# Predictions of a model fitted to DFT for known or invented materials (not calculations)

We ran ML-r2SCAN on TiAl₂Zn₅O₁₀ in Cmmm, orthorhombic and found that its hole eff. mass is 1.54 m_e. We ran ML-r2SCAN+rVV10 with HSE06 band edges on a film of tetragonal LiOH(001) on orthorhombic LaBO₃(011) and found that its hole barrier from the film into the substrate is -0.71 eV. We ran ML-r2SCAN on the neutral point defect V_N in ZnHfN₂ in Pca2₁, orthorhombic (N-rich) and found that its E_form is 3.65 eV. We ran ML-r2SCAN on CdTi on amorphous Al2O3 with 4.5 O/nm² between them (remark: a learned potential made the glass) and found that its unrelaxed W_ad is 2.45 J/m^2. When the neutral point defect V_N in MgAl₂SnN₄ in Pc, monoclinic (N-rich) is calculated with ML-r2SCAN, the E_form is 3.46 eV. When Ti₄Nb₆CoRu in Immm, orthorhombic is calculated with ML-r2SCAN, the predicted bandgap is 0.00 eV. When bilayer PbS is calculated with ML-r2SCAN+rVV10 (remark: this method failed a lab check), the interfacial work of separation is 0.388 J/m^2. We ran ML-HSE06 on a learned potential's paths on S migration by the vacancy mechanism in Sr3GaBSe3S3 in P21 (charge: -2, path: the easiest) and found that its activation barrier for hopping is 1.00 eV. When ScNb(PO4)2(SO4) in Cc is calculated with ML-HSE06, the predicted bandgap is 4.22 eV. When ScHfAs₂ in I4₁/amd, tetragonal is calculated with ML-r2SCAN, the rigidity modulus is 72 GPa. When BaAu₂F₈ in P2₁/c, monoclinic is calculated with ML-HSE06, the predicted bandgap is 4.47 eV. We ran ML-r2SCAN+rVV10 on amorphous In50Ti40Y10 oxide (remark: a learned potential made the glass) and found that its formation energy E_f is -2.71 eV atom⁻¹. When Sr₂Zn₃Si in Imm2, orthorhombic is calculated with ML-r2SCAN, the predicted bandgap is 0.00 eV. When Sc₂CsSe in P6̄2m, hexagonal is calculated with ML-r2SCAN, the formation energy is -0.79 eV atom⁻¹. When the Nb₂CS₂–1L-phosphorene interface is calculated with ML-r2SCAN+rVV10 with HSE06 band edges (remark: this method failed a lab check), the n-type barrier height is 1.31 eV. When K₆ZnH₈ in Fm3̄m, cubic is calculated with ML-HSE06, the predicted bandgap is 3.69 eV. When a film of tetragonal HfSiO₄(100) on cubic LiZnN(110) is calculated with ML-r2SCAN+rVV10 with HSE06 band edges, the hole barrier from the film into the substrate is -3.38 eV. We ran ML-r2SCAN on Sr₃Lu₂Co₂Hf₂As₂N₆S in I4mm, tetragonal and found that its predicted bandgap is 0.00 eV. We ran ML-r2SCAN on the (110) surface of Zn3BaS4 in P-43m and found that its specific surface energy is 0.40 J/m^2. When CaCo₂Ge₂ in I4/mmm, tetragonal is calculated with ML-r2SCAN, quasi-harmonic to first order, the r²SCAN orientation-averaged coefficient of linear thermal expansion at room temperature is 12.1 10⁻⁶/K. We ran ML-r2SCAN on Ni on AlGaN2(0001) and found that its interfacial energy per unit area (γ_int) is 1.78 J/m^2. We ran an ML model of a dielectric-dependent hybrid+SOC on the BaHf₀.₂₅Ti₀.₇₅O₃/Ca₀.₅Pb₀.₅ZrO₃ heterojunction (substrate: K₀.₅Na₀.₅TaO₃(001)) (remark: this method failed a lab check) and found that its hole barrier from the first layer into the second layer is -1.16 eV. We ran ML-r2SCAN+U on Ti₃PO₈ in C2/m, monoclinic and found that its conduction-band effective mass is 2.58 m_e. When a-Ga–Si–Te–Se (6 at.% Ga, 34 at.% Si, 11 at.% Te and 49 at.% Se) is calculated with an ML model of a learned potential, the ρ is 3.46 g/cm³. We ran ML-r2SCAN with hybrid band edges on a film of a-Gd₀.₇Zr₀.₃O₁.₆₅ on GaAs (remark: a learned potential made the glass; this method failed a lab check) and found that its conduction band offset (CBO, the insulator minus the semiconductor) is 1.87 eV. We ran ML-r2SCAN on KLi6SbO6 in R-3m and found that its average LTC at room temperature excluding isotope scattering, from r2SCAN Boltzmann transport calculations is 9.4 W/(m·K). When the (101) surface of Pt₃Ir in P4/mbm, tetragonal is calculated with ML-r2SCAN, the CO adsorption energy (r2SCAN) is -2.24 eV. When RbScBr4 in P21/c is calculated with ML-HSE06, the formation energy is -1.92 eV atom⁻¹. When AlAg3Pd13O19 in P42/m is calculated with ML-r2SCAN, the bulk elastic modulus is 182 GPa. We ran ML-r2SCAN+U on the (110) surface of ScSbO₃ in Cmc2₁, orthorhombic and found that its valence band maximum below the vacuum level is 5.87 eV. We ran ML-r2SCAN+rVV10 with HSE06 band edges on scheelite-type CaWO₄(001) with a NiAl(110) overlayer and found that its n-type barrier height is 1.07 eV. When the W(110)–1L-SnS₂ interface is calculated with ML-r2SCAN+rVV10 with HSE06 band edges (remark: this method failed a lab check), the n-type barrier height is 0.97 eV.